Surrogate-model predictions for known or invented materials (not simulated directly):

With ML-r2SCAN with HSE06 band edges, we obtain for GdB6 on Ge(111) (remark: this method failed a lab check; 4f levels left out) a φ_Bn of 0.45 eV. Calculations on cubic Al1 Ca1 Ga1 S4 (space group #198) with ML-r2SCAN+rVV10 yield an E_form of -1.42 eV atom⁻¹. Calculations on the (211) surface of YAu3Ga2 (space group Imma) with ML-r2SCAN yield a work function Φ of 4.26 eV. With ML-r2SCAN+rVV10, we obtain for one gallium and one antimony atom with their lattice sites swapped in cubic gallium antimonide (GaSb) (space group #216) (charge: 0) a formation energy of a close antisite pair of 1.37 eV. Calculations on the neutral O vacancy in monoclinic Au2 Hf2 O5 (space group #12) (μ_O at the O-rich limit) with ML-r2SCAN yield an energy of formation of 3.28 eV. Calculations on a (101)-oriented monoclinic Al1 Fe1 O5 Ti1 surface (space group #12) with ML-r2SCAN+U yield an E_vac − E_VBM of 6.77 eV. Calculations on a film of cubic CdSe(110) on hexagonal BN(0001) with ML-r2SCAN+rVV10 with HSE06 band edges yield a valence band lineup (CdSe measured from BN) of 0.70 eV. With ML-r2SCAN, we obtain for monoclinic Pd2 Rh1 V7 W14 (space group #6) an estimated band-gap energy of 0.00 eV. With ML-r2SCAN with HSE06 band edges, we obtain for the Mg vacancy in tetragonal Mg1 Mn2 Pb1 S4 (space group #121) (remark: further charges may be stable) an acceptor ionization energy (0/-) of 0.51 eV. With ML-r2SCAN+rVV10 with HSE06 band edges, we obtain for a film of tetragonal AlGaAs2(100) [zincblende (110)] on tetragonal InGaAs2(100) [zincblende (110)] a valence band lineup (AlGaAs2 measured from InGaAs2) of -0.36 eV. With ML-r2SCAN+rVV10, we obtain for K3Tl4InBr8 (space group P21/c) a m_h* of 1.13 m_e. Calculations on monoclinic Fe1 P6 Pt1 (space group #12) with ML-r2SCAN yield an estimated band-gap energy of 0.00 eV.